Machine-learning estimates, not calculations

Crystal & Space group & Case & Theory & Result \\
\hline
4H-SiC & P63mc & N on Si's site next to Re on Si's site & ML-predicted DFT-HSE06 & binding energy (positive if they attract) (N_Si(+1) + Re_Si(+2) → N_Si–Re_Si(+3)) -0.47 eV \\
beta-Ga$_{2}$O$_{3}$ & C2/m, monoclinic & complex formed by a Ta atom occupying a Ga lattice site and an O monovacancy & estimated DFT-HSE06 & binding energy (positive if they attract) (between neutral defects) 0.17 eV \\
GaN & - & complex formed by an Y atom occupying a Ga lattice site and an interstitial H atom & ML-DFT-HSE06 & binding energy (positive if they attract) (Y_Ga(0) + H_i(+1) → Y_Ga–H_i(+1)) 0.54 eV \\
InP & - & complex formed by a Fe atom occupying an In lattice site and a Ga atom occupying a P lattice site & ML-estimated DFT-HSE06 & binding energy (positive if they attract) (Fermi level at the valence band's top) 1.07 eV \\